Provenance: each value below was estimated by a machine-learned model emulating the named method, and none was calculated or measured. Some random noise has been added.

For the InBV cluster in silicon (remark: all defects neutral), we find the ML-predicted HSE06 total cluster binding energy to be 2.8 eV.
For reference, the ML-predicted HSE06 defect-defect binding energy for one Cu atom in place of a host Ge atom adjacent to Fe occupying one Ge site in germanium (remark: all defects neutral) is 0.4 eV.
This section concerns a cluster of two S and two Se substituted next to a vacancy in Si (Fd-3m), whose overall cluster binding energy (all species neutral, positive when more stable than the fully separated parts) in ML-predicted HSE06 is about 10.6 eV.
Applied to Se at a site normally held by Ge and Sb substituting for Ge side by side in SiGe (F-43m), ML-predicted HSE06 gives the complex binding energy (sum of the two neutral formation energies minus that of the neutral pair) as 0.8 eV.
Checked the ML-predicted HSE06 association energy (energy released on pairing, with all species neutral) for one S atom in an interstitial position and interstitial Ta side by side in SiGe, ordered as zinc blende (the real alloy is random) and got about 0.7 eV.
For a system consisting of a cluster of three N substituted next to a vacancy in Si (Fd-3m) after capturing vanadium at an interstitial site, the ML-predicted HSE06 incremental binding energy (separate cluster and interstitial minus the combined complex, all neutral) is about 1.69 eV.
Method: ML-predicted r2SCAN; property: minimum segregation energy (interface minus semiconductor interior, at the most favourable site); structure: the C-on-Si substitution at the amorphous Ga2O3/Si3Ge(001) interface (remark: an idealized interface; a learned potential made the glass); value: -1.2 eV.
Q: What is the ML-predicted r2SCAN interface segregation energy (referenced to the dopant inside the semiconductor, negative if the best interface site attracts it) for an interface between Sb and Si(001) containing the W interstitial (remark: an idealized interface)? A: about -0.8 eV.
Question: For interstitial Nb at the interface of ZrGe2 (C49) on Si(001) (remark: an idealized interface), what is the best-site segregation energy in ML-predicted r2SCAN? Answer: about -1.39 eV.
Going by ML-predicted r2SCAN+rVV10, the relaxed work of separation (impurity left on the energetically preferred surface) for Pb(111) on Ti-ended 211 MAX-type Ti2AlC(0001) with 1.1e15 atoms/cm² of C between them (remark: this method has passed no lab check, and failed one on pairs that react) should be 0.9 J/m2.
For Se substituting for Si where W meets Si(110) (remark: an idealized interface), ML-predicted r2SCAN gives the interface segregation energy (lowest-energy interface site minus semiconductor bulk site) as about -1.81 eV.
ML-predicted r2SCAN | Te occupying one Ge site in the interfacial region of amorphous HfO2/Ge(001) (remark: an idealized interface; a learned potential made the glass) | bulk-to-interface segregation energy | -1.1 eV
The ML-predicted r2SCAN functional places the relaxed separation work for the Ba(110)/Zr-ended aluminium diboride-type ZrB2(0001) boundary decorated with F at a dose of 1.1e15 cm^-2 (remark: not checked against measurements) at about 0.77 J/m².
For In(101) bonded to N-ended tungsten carbide-type TaN(0001) with P at a dose of 9.0e14 cm^-2 in between (remark: not checked against measurements), the ML-predicted r2SCAN relaxed separation energy per unit area is 0.8 J/m2.
ML-predicted r2SCAN+rVV10 work of separation (relaxed separated slabs minus the joined interface, per unit area, with the impurity on its preferred side) for rutile-type GeO2(101) covered first with 0.38 ML of Si and then with Pt(111) (remark: this method failed a lab check: a work of adhesion's change between two substrates): about 2.17 J/m².
Within ML-predicted HSE06, the defect-pair binding energy for the Se_C substitutional defect and the Y_C substitutional defect on neighbouring sites in C (Fd-3m) (remark: all defects neutral) comes to 4.5 eV.
For reference, the ML-predicted r2SCAN interface segregation energy (referenced to the dopant inside the semiconductor, negative if the best interface site attracts it) for a single Sc interstitial at the boundary between Si(111) and a film of TaB2 (remark: an idealized interface) is about -2.2 eV.
Within the ML-predicted HSE06 approximation, the pair binding energy (neutral charge states, negative if unbound) for Cl at an interstitial site next to the Mn interstitial in CdTe takes the value 2.3 eV.
